Machine-learning estimates, not calculations

lithium(110)/Zr3Te(101) junction by surrogate r2SCAN+rVV10 -> W_sep 1.48 J m-2
iron diphosphide (010)/strontium orthovanadate (0001) junction by surrogate r2SCAN+rVV10 -> W_sep 0.41 J m-2